Calculated results with some random noise added

ferroelectric orthorhombic HfO2, complex of a F_O substitution and magnesium in place of one hafnium atom
functional: approximate HSE06
remark: the host may rearrange around Mg_Hf(0)
neutral binding energy: 4.97 eV

HfZrO4 (Pc), La on the Hf sublattice paired with the Ti_Hf substitutional defect at nearest-neighbour distance, an ordered alloy
functional: approximate HSE06
remark: the host may rearrange around La_Hf–Ti_Hf(+1); the host may rearrange around La_Hf(+1)
pair binding energy (La_Hf(+1) + Ti_Hf(0) → La_Hf–Ti_Hf(+1)): 0.48 eV